# Learned estimates of DFT results for known or invented materials (not calculations)

With ML-r2SCAN+rVV10 with HSE06 band edges, we obtain for P63mc ZnS(10-10) [4H polytype] on P63mc AlN(11-20) a valence band step from AlN to ZnS of 0.8 eV.

Calculations on a tetragonal bismuth oxyselenide (103)/monoclinic lutetium niobate (22-1) junction with ML-r2SCAN+rVV10 with HSE06 band edges yield a valence band step from LuNbO4 to Bi2O2Se of 2.3 eV.

Calculations on a tetragonal zinc tin phosphide (110)/monoclinic hafnium trisulfide (001) junction with ML-r2SCAN+rVV10 with HSE06 band edges yield a valence band step from HfS3 to ZnSnP2 of 1.1 eV.

With ML-r2SCAN+rVV10 with HSE06 band edges, we obtain for Pca21 HfO2(100) on Pnma BaCl2(001) a valence band step from BaCl2 to HfO2 of -0.4 eV.

With ML-r2SCAN+rVV10 with HSE06 band edges, we obtain for a monoclinic strontium metaniobate (101)/tetragonal AgLaOS(001) junction a valence band step from AgLaOS to SrNb2O6 of -2.9 eV.

Calculations on a rhombohedral zinc metatitanate (0001)/orthorhombic AlO2H(100) junction with ML-r2SCAN+rVV10 with HSE06 band edges yield a valence band step from AlO2H to ZnTiO3 of 0.9 eV.

With ML-r2SCAN+rVV10 with HSE06 band edges, we obtain for a rhombohedral cadmium chloride (0001)/tetragonal HgCdTe2(100) [zincblende (110)] junction a valence band step from HgCdTe2 to CdCl2 of -3.6 eV.

Calculations on a tetragonal bismuth oxyselenide (112)/tetragonal Ba2ZrO4(001) junction with ML-r2SCAN+rVV10 with HSE06 band edges yield a valence band step from Ba2ZrO4 to Bi2O2Se of 1.4 eV.

With ML-r2SCAN+rVV10 with HSE06 band edges, we obtain for an orthorhombic LiC(101)/monoclinic niobium pentoxide (001) junction a valence band step from Nb2O5 to LiC of 1.4 eV.

Calculations on a monoclinic copper germanium sulfide (010)/orthorhombic YCuS2(101) junction with ML-r2SCAN+rVV10 with HSE06 band edges yield a valence band step from YCuS2 to Cu2GeS3 of 0.7 eV.

Calculations on an orthorhombic zinc monoantimonide (010)/cubic sodium bromide (100) junction with ML-r2SCAN+rVV10 with HSE06 band edges yield a valence band step from NaBr to ZnSb of 2.9 eV.

With ML-r2SCAN+rVV10 with HSE06 band edges, we obtain for a hexagonal zinc oxide (11-20)/tetragonal copper indium diselenide (101) junction a valence band step from CuInSe2 to ZnO of -1.6 eV.

Calculations on R-3m BaSiF6(11-20) on R3m GeTe(11-20) with ML-r2SCAN+rVV10 with HSE06 band edges yield a valence band step from GeTe to BaSiF6 of -5.7 eV.

Calculations on a cubic zirconium oxysulfide (100)/rhombohedral manganese titanate (10-14) junction with ML-r2SCAN+rVV10 with HSE06 band edges yield a valence band step from MnTiO3 to ZrOS of 0.3 eV.

Calculations on a rhombohedral aluminum fluoride (0001)/spinel zinc rhodium oxide (111) junction with ML-r2SCAN+rVV10 with HSE06 band edges yield a valence band step from ZnRh2O4 to AlF3 of -5.8 eV.

With ML-r2SCAN+rVV10 with HSE06 band edges, we obtain for a hexagonal cadmium selenide (0001)A/rhombohedral molybdenum disulfide (0001) junction a valence band step from MoS2 to CdSe of 0.2 eV.

Calculations on C2/c BiO2(100) on Pnma SrCaSn(100) with ML-r2SCAN+rVV10 with HSE06 band edges yield a valence band step from SrCaSn to BiO2 of -2.1 eV.

With ML-r2SCAN+rVV10 with HSE06 band edges, we obtain for I-42d AgInSe2(110) on P42/mnm ZnSb2O6(100) a valence band step from ZnSb2O6 to AgInSe2 of 2.6 eV.

With ML-r2SCAN+rVV10 with HSE06 band edges, we obtain for P-42m AgIn5Se8(001) on P63mc CdSe(10-10) a valence band step from CdSe to AgIn5Se8 of -0.1 eV.

With ML-r2SCAN+rVV10 with HSE06 band edges, we obtain for a tetragonal cadmium germanium arsenide (110)/cubic lithium bromide (100) junction a valence band step from LiBr to CdGeAs2 of 2.3 eV.

With ML-r2SCAN+rVV10 with HSE06 band edges, we obtain for a cubic calcium oxide (100)/cuprite cuprous oxide (110) junction, lattice match 2 a valence band step from Cu2O to CaO of -1.6 eV.

Calculations on Ia-3 Sc2O3(100) on Fd-3m Si(110) with ML-r2SCAN+rVV10 with HSE06 band edges yield a valence band step from Si to Sc2O3 of -3.5 eV.

Calculations on a cubic chromium nitride (100)/tetragonal zinc phosphide (001) junction with ML-r2SCAN+rVV10 with HSE06 band edges yield a valence band step from Zn3P2 to CrN of -0.9 eV.

Calculations on a tetragonal BST50(110) [perovskite (100)]/rock-salt neodymium nitride (100) junction with ML-r2SCAN+rVV10 with HSE06 band edges (remark: 4f levels left out) yield a valence band step from NdN to BaSrTi2O6 of -1.9 eV.

Calculations on a cubic lead telluride (100)/tetragonal barium peroxide (001) junction with ML-r2SCAN+rVV10 with HSE06 band edges yield a valence band step from BaO2 to PbTe of 1.3 eV.

With ML-r2SCAN+rVV10 with HSE06 band edges, we obtain for F-43m LiAlSi(110) on P21/c TaON(100) a valence band step from TaON to LiAlSi of 2.7 eV.

Calculations on a cubic gallium phosphide (110)/trigonal Sm2O2Se(01-11) junction with ML-r2SCAN+rVV10 with HSE06 band edges (remark: 4f levels left out) yield a valence band step from Sm2O2Se to GaP of 0.6 eV.

Calculations on a rhombohedral GST124(0001)/tetragonal tin dioxide (100) junction, lattice match 2 with ML-r2SCAN+rVV10 with HSE06 band edges yield a valence band step from SnO2 to GeSb2Te4 of 3.5 eV.

Calculations on an orthorhombic Te2SO7(010)/orthorhombic barium bromide (001) junction with ML-r2SCAN+rVV10 with HSE06 band edges yield a valence band step from BaBr2 to Te2SO7 of -2.8 eV.

With ML-r2SCAN+rVV10 with HSE06 band edges, we obtain for P-4m2 AlInP2(100) [zincblende (110)] on Fd-3m MgSc2S4(110) a valence band step from MgSc2S4 to AlInP2 of 1.3 eV.

With ML-r2SCAN+rVV10 with HSE06 band edges, we obtain for a cubic lutetium titanate (110)/rhombohedral GST124(0001) junction a valence band step from GeSb2Te4 to Lu2Ti2O7 of -2.6 eV.

Calculations on an orthorhombic barium zinc fluoride (010)/orthorhombic barium titanate (100) junction with ML-r2SCAN+rVV10 with HSE06 band edges yield a valence band step from BaTiO3 to BaZnF4 of -2.0 eV.